ML-DFT-r2SCAN predicts that RbBa5Y2SiS12 (P6_3) (remark: without LO-TO splitting) has an ω_max(Γ) of 542 1/cm.

ML-r²SCAN+rVV10 predicts that a-Ge-Ga-In-O (cation ratio Ge:Ga:In = 48:32:20) (remark: a learned potential made the glass) has a Young's modulus of 86 GPa.

ML-DD-RSH-CAM gives In on the Ge site (In(Ge)) in BaGeF6 (R-3m) (remark: further charges may be stable) a charge-state transition level (0/1−) referenced to the VBM of 4.07 eV.

ML-r²SCAN+U gives Sr3Cu2TiO8(112) (P4/mmm) a surface energy γ of 1.07 J/m².

ML-DFT-r2SCAN predicts that GaAlO3(010) (P2/c) has an E_vac − E_VBM of 7.33 eV.

ML-r²SCAN+rVV10 gives trigonal Mg3Sb2 (0001) on a monoclinic Ga2O3 (100) substrate (remark: this method failed a lab check) a W_sep of 0.89 J/m².

ML-DFT-HSE06 gives Ge4Te3Se (C2/m) a predicted Eg of 0.34 eV.

ML-r²SCAN+rVV10 with HSE06 band edges gives S on the As site (S(As)) in ScAl2AsTe3 (P3m1) (remark: further charges may be stable) a charge-state transition level (1+/0) referenced to the VBM of 0.99 eV.